Estimated by a model fitted to DFT

surrogate r2SCAN+rVV10 predicts that zircon-type HfSiO4(100) on a cubic CdSe(110) substrate has a W_sep of 0.82 J m⁻².